Compound & Space group & System & Theory & Remark & Result \\
\hline
barium magnesium telluride (BaMgTe$_2$) & Pnma & $\mathrm{Li_{Mg}}$ & ML-DD-RSH-CAM & further charges may be stable & transition level above valence band (0/-1) 0.3 eV \\
Zn$_3$Te$_2$S$_3$Cl$_8$ & P-1 & - & ML-r2SCAN & - & electron effective mass 5 m_e \\
cadmium gallium sulfide (Cd$_2$Ga$_2$S$_5$) & C2 & $\mathrm{S_{Ga}}$ & ML-HSE06 & further charges may be stable & transition level above valence band (0/-1) 1.4 eV \\
AgCoOS & P2$_1$/m & - & ML-HSE06 & - & predicted band gap 1.2 eV \\
GaPO$_4$ & P2$_1$ & - & ML-HSE06 & - & predicted band gap 6.7 eV \\
cesium lithium strontium bromide (Cs$_2$LiSrBr$_5$) & Cmc2$_1$ & - & ML-r2SCAN+rVV10 & - & hole mass 5 m_e \\
Ti2TcAl & Cmcm & - & ML-r2SCAN & - & predicted band gap 0.0 eV \\
cubic FeNi$_3$ (110)/orthorhombic Ca$_3$GeO (110) stack & - & - & ML-r2SCAN+rVV10 & this method failed a lab check & work of separation 2.4 J/m² \\
potassium zinc oxide (K$_2$Zn$_3$O$_4$) & C2/c & - & ML-r2SCAN & - & electron effective mass 0.3 m_e \\
Pd (111) coating on scheelite-structured CaWO$_4$ (001) & - & - & ML-r2SCAN+rVV10 with HSE06 band edges & - & electron barrier 1.8 eV \\
Ge$_2$P & P-1 & - & ML-r2SCAN & - & predicted band gap 0.4 eV \\
amorphous Si$_{30}$C$_{30}$H$_{40}$ (at.%, ρ = 2.169 g/cm³) & - & - & ML-r2SCAN & a learned potential made the glass & static dielectric constant 7.0 \\